Pb2TeO4 [C2/c], at 300 K by ML-r²SCAN+rVV10 -> isotopically pure lattice thermal conductivity 1.20 W/(m K)
LiSi2P3 [Cmc21], at 300 K by ML-DFT-r2SCAN -> isotopically pure lattice thermal conductivity 21.2 W/(m K)
HfV2O7 (hafnium vanadate) [P63/mmc], temperature: 300 by ML-r²SCAN+rVV10 -> mean lattice thermal conductivity with one isotope of each element at 300 K by the Boltzmann equation in r2SCAN 1.81 W/(m K)
Li6AcSb3 [R-3m] by ML-r²SCAN+rVV10 -> mean lattice thermal conductivity with one isotope of each element at 300 K by the Boltzmann equation in r2SCAN 1.99 W/(m K)
NiSmSb [F-43m], at 300 K by ML-DFT-r2SCAN -> isotopically pure lattice thermal conductivity 6.4 W/(m K)
LuS2 [P-1], at 300 K by ML-DFT-r2SCAN -> isotopically pure lattice thermal conductivity 4.3 W/(m K)
SnSi9C10 [P3m1], temperature: 300 by ML-DFT-r2SCAN -> mean lattice thermal conductivity with one isotope of each element at 300 K by the Boltzmann equation in r2SCAN 199 W/(m K)
InBeCdCuTe4 [I-4], temperature: 300 by ML-r²SCAN+rVV10 -> mean lattice thermal conductivity with one isotope of each element at 300 K by the Boltzmann equation in r2SCAN 6.1 W/(m K)
Zn3Ga2Co5TeSe10 [Pm] by ML-DFT-r2SCAN -> mean lattice thermal conductivity with one isotope of each element at 300 K by the Boltzmann equation in r2SCAN 8.8 W/(m K)
HgLi2SiTe3Se [Cm] by ML-DFT-r2SCAN -> mean lattice thermal conductivity with one isotope of each element at 300 K by the Boltzmann equation in r2SCAN 1.15 W/(m K)
SrMgSbF [P1] by ML-DFT-r2SCAN -> mean lattice thermal conductivity with one isotope of each element at 300 K by the Boltzmann equation in r2SCAN 2.17 W/(m K)
CdC4O4 [Cm] by ML-r²SCAN+rVV10 -> mean lattice thermal conductivity with one isotope of each element at 300 K by the Boltzmann equation in r2SCAN 1.83 W/(m K)
Mg3As2Se6 [I-43m], temperature: 300 by ML-DFT-r2SCAN -> mean lattice thermal conductivity with one isotope of each element at 300 K by the Boltzmann equation in r2SCAN 2.02 W/(m K)
Y3BiO6 [Cmc21], at 300 K by ML-DFT-r2SCAN -> isotopically pure lattice thermal conductivity 2.35 W/(m K)
Sn3TeSe2 [P21/c], at 300 K by ML-DFT-r2SCAN -> isotopically pure lattice thermal conductivity 0.95 W/(m K)
LaSeS [P-1], at 300 K by ML-DFT-r2SCAN -> isotopically pure lattice thermal conductivity 2.10 W/(m K)
Li7N2Br [Cmmm], temperature: 300 by ML-DFT-r2SCAN -> mean lattice thermal conductivity with one isotope of each element at 300 K by the Boltzmann equation in r2SCAN 2.76 W/(m K)
Rb2W3O12Se [P-1], at 300 K by ML-DFT-r2SCAN -> isotopically pure lattice thermal conductivity 1.07 W/(m K)
GaAlP2O8 [P3121] by ML-DFT-r2SCAN -> mean lattice thermal conductivity with one isotope of each element at 300 K by the Boltzmann equation in r2SCAN 2.20 W/(m K)
Cs6Fe7Ni6As6Pb3O37 [P-3], at 300 K by ML-r²SCAN+U -> isotopically pure lattice thermal conductivity 1.42 W/(m K)
AgPd2S3 [P-3m1], at 300 K by ML-DFT-r2SCAN -> isotopically pure lattice thermal conductivity 1.64 W/(m K)
BiRb4PCl12 [I41/amd], at 300 K by ML-r²SCAN+rVV10 -> isotopically pure lattice thermal conductivity 0.37 W/(m K)
HoCsTe2 [Pnma], at 300 K by ML-DFT-r2SCAN -> isotopically pure lattice thermal conductivity 1.05 W/(m K)
CaGeAs2O8 [I-4m2], at 300 K by ML-DFT-r2SCAN -> isotopically pure lattice thermal conductivity 6.4 W/(m K)
PtCu2Y6O12 [P21/m], at 300 K by ML-DFT-r2SCAN -> isotopically pure lattice thermal conductivity 4.1 W/(m K)
GeI4O12 [P-1], at 300 K by ML-r²SCAN+rVV10 -> isotopically pure lattice thermal conductivity 2.47 W/(m K)
MnAl2O4 [Ama2], at 300 K by ML-DFT-r2SCAN -> isotopically pure lattice thermal conductivity 10.1 W/(m K)
ScBe7ZnIn7O20 [P-4m2], at 300 K by ML-DFT-r2SCAN -> isotopically pure lattice thermal conductivity 12.4 W/(m K)
Rh2In2MnYBa2S10 [P21/c], at 300 K by ML-DFT-r2SCAN -> isotopically pure lattice thermal conductivity 0.95 W/(m K)
Cu15K13Te14 [P3], temperature: 300 by ML-r²SCAN+rVV10 -> mean lattice thermal conductivity with one isotope of each element at 300 K by the Boltzmann equation in r2SCAN 0.60 W/(m K)
Ga2Te3 (gallium sesquitelluride) [C2/m] by ML-r²SCAN+rVV10 -> mean lattice thermal conductivity with one isotope of each element at 300 K by the Boltzmann equation in r2SCAN 1.68 W/(m K)
ZnMg6O7 [R-3m], temperature: 300 by ML-DFT-r2SCAN -> mean lattice thermal conductivity with one isotope of each element at 300 K by the Boltzmann equation in r2SCAN 17.2 W/(m K)